Compound  Space group  Case  Theory  Remark  Result
LaAl0.5Sc0.5O3/SrSnO3 on KNbO3(001)  -  -  an ML model of a dielectric-dependent hybrid + spin-orbit coupling  this method failed a lab check  valence band lineup (LaAl0.5Sc0.5O3 measured from SrSnO3) 0.69 eV
WIr3/ZnSe(001)  -  -  ML-r2SCAN with HSE06 band edges  this method failed a lab check  Schottky barrier height for electrons 1.52 eV
orthorhombic CuDy2Ga2O7  Pnnm, orthorhombic  -  ML-r2SCAN+U  4f levels left out  estimated energy band gap 1.85 eV
tetragonal InLa2Pd  P4/mmm, tetragonal  -  ML-r2SCAN  -  rigidity modulus 18.6 GPa
LiAlO2(100)–AgMg(110) interface  -  -  ML-r2SCAN+rVV10  this method failed a lab check  ideal work of separation 0.46 J/m2
β-Al0.75In0.25GaO3–β-(Al0.25Ga0.75)2O3 heterointerface, (010) orientation, at the in-plane lattice constant of β-AlGaO3  -  -  an ML model of a dielectric-dependent hybrid + spin-orbit coupling  this method failed a lab check  valence band lineup (β-Al0.75In0.25GaO3 measured from β-Al0.5Ga1.5O3) -0.01 eV
amorphous B1O0.6N0.6 on AlGaAs2  -  -  ML-r2SCAN with hybrid band edges  a learned potential made the glass; this method failed a lab check  electron tunneling barrier 2.77 eV
orthorhombic IrPrZn  Imma, orthorhombic  -  ML-r2SCAN  -  plasma frequency 4.03 eV
cubic Y2O3(110) covered by trigonal Ta2C(0001)  -  -  ML-r2SCAN+rVV10  this method failed a lab check  ideal work of separation 1.69 J/m2
monoclinic Mo2O9SbY  C2/c, monoclinic  point defect V_O  ML-HSE06  further charges may be stable  charge-state transition level (0/−1) referenced to the VBM 3.85 eV
triclinic HIOPb  P-1, triclinic  point defect B_O  ML-r2SCAN+rVV10 with HSE06 band edges  further charges may be stable  charge-state transition level (0/−1) referenced to the VBM 1.76 eV
monoclinic CrMgZn2(1 0 -1) surface  P21/c, monoclinic  -  ML-r2SCAN  -  work function φ 3.89 eV